Surrogate-model predictions for real and hypothetical materials (not simulated directly):

ML-r2SCAN+rVV10 predicts that Co1 S1 in R-3m, no. 166 has a second-order elastic constant C<sub>11</sub> of 142 GPa.
ML-r2SCAN+U and PBEsol+U gives Mg3 Mo4 O18 Sr3 Zr2 in C2/m, no. 12 a second-order elastic constant C<sub>11</sub> of 296 GPa.
ML-r2SCAN+rVV10 gives S2 Se4 V1 W2 in R3m, no. 160 a second-order elastic constant C<sub>11</sub> of 184 GPa.
ML-r²SCAN predicts that As1 Ce1 S1 in Pnma, no. 62 has a second-order elastic constant C<sub>11</sub> of 132 GPa.